ML-HSE predicts that vanadium replacing aluminum in monoclinic ordered AgAlSe0.5S1.5 (C2) (remark: further charges may be stable) has a (0/-1) level relative to the valence band maximum of 2.31 eV.
ML-RPBE predicts that a monoclinic RhNiZr2(1 1 1) slab (P21/m) has a RPBE adsorption energy of H of -0.69 eV.
ML-r2SCAN+rVV10 predicts that amorphous Ge48In13Te39 (remark: a learned potential made the glass) has a ΔE_form of 0.01 eV/atom.
ML-r2SCAN+rVV10 gives glassy Sb3Te46S51 (at.%) (remark: a learned potential made the glass) a ΔE_form of 0.13 eV/atom.
ML-r2SCAN+U, with HSE06's ε∞ gives monoclinic CuCoTi2Cs4O8 (C2/c) a total (electronic + ionic) dielectric constant of 9.3.
ML-r2SCAN+rVV10 predicts that orthorhombic InRbI4 (Pbcn) has a hole effective mass m_p* of 2.50 m₀.
ML-r2SCAN+rVV10 with HSE06 band edges gives the SrTl (110)/YF3 (010) contact (remark: this method failed a lab check) a Φ_Bn of 2.36 eV.
ML-r2SCAN+rVV10 gives R-3m Bi(0001) on Pnnm CaBr2(100) (remark: this method failed a lab check) a work of interfacial separation of 0.13 J m⁻².
ML-HSE predicts that monoclinic BaFrBAs2O8 (Cc) has an estimated energy gap of 5.87 eV.
ML-HSE gives hexagonal Ti4V6Ba3O26 (P-62m) an estimated energy gap of 3.79 eV.
ML-r²SCAN gives melt-quenched amorphous Ta55Ti18Si27 (at.%) (remark: a learned potential made the glass) a ρ of 11.56 g/cm3.
an ML model of the study of adsorption in HSE06 (starting from r2SCAN's structures) gives an orthorhombic BiRhSm(2 1 0) slab (Pnma) a CO adsorption energy (HSE06) of -1.96 eV.
ML-r²SCAN gives a neutral Sc vacancy in Pr4LuScGa2O12 (I-4) (Sc-rich) a ΔE_f of 13.65 eV.
ML-r2SCAN+rVV10 gives Zn4MnSe5 (R3m) an average linear thermal expansion coefficient at 300 K of 6.8 ppm/°C.
ML-r²SCAN predicts that a tetragonal GaCuPt6(1 1 2) slab (P4/mmm) has a work function φ of 5.31 eV.
ML-GW (G0W0@HSE06) gives AgAuIn2Se4 (I-42m) an estimated energy gap of 0.45 eV.